| Compound | Method | Remark | Formation energy relative to the pure elements [eV atom⁻¹] |
|---|---|---|---|
| non-crystalline In₂O₃-doped Ga₂O₃ (10 mol% In₂O₃) | ML-r2SCAN+rVV10 | a learned potential made the glass | -1.98 |
| non-crystalline Ge₂₀Se₃₅S₄₅ (at.%) | ML-r2SCAN+rVV10 | a learned potential made the glass | -0.12 |
| non-crystalline La₂O₃–SiO₂–Y₂O₃ (48.1 mol% La₂O₃, 45 mol% SiO₂, 7 mol% Y₂O₃) | ML-r2SCAN+rVV10 | a learned potential made the glass | -3.58 |
| non-crystalline Ta₂O₅–Y₂O₃–CaO–SiO₂ (37.6 mol% Ta₂O₅, 22.4 mol% Y₂O₃, 20.8 mol% CaO, 19.2 mol% SiO₂) | ML-r2SCAN+rVV10 | a learned potential made the glass | -3.32 |